Surrogate-model predictions

Q: What does estimated HSE06 give for As_i carrying total charge -1 in BeO (P63mc) (wurtzite)?
A: The hopping barrier for long-range diffusion is 1.02 eV.

Q: What does ML-estimated HSE06 give for a nearest-neighbor pair of zinc in place of one tungsten atom and chlorine replacing a sulfur atom in bulk 2H-WS2 (remark: shallow levels aren't counted)?
A: The thermodynamic charge transition level (-1/-2) from the valence band is 0.67 eV.